Q: What does ML-DFT (r2SCAN) give for TbSe2 in P21/c (at 300 kelvin)?
A: The percent of heat-carrying phonon scattering due to four-phonon processes is 6.7.